These calculated values have been blurred a little, so none is exact

Interstitial O beside Sn on the Hf site in monoclinic HfO2 (P21/c) was studied in approximate HSE06 (remark: the host may rearrange around Sn_Hf–O_i(-4)), where its binding energy associated with Sn_Hf(-2) + O_i(-2) → Sn_Hf–O_i(-4) equals -0.03 eV.
The nearest-neighbour configuration of one C atom in place of a host O atom and Ga substituting for Zr in monoclinic ZrO2 was studied in approximate HSE06, where its defect-pair binding energy for C_O(-2) + Ga_Zr(-1) → C_O–Ga_Zr(-3) equals 0.31 eV.
Within approximate HSE06, the C_Si-C_i complex in 4H-SiC is found to have a pair binding energy (C_Si(0) + C_i(-1) → C_Si–C_i(-1)) of 3.65 eV.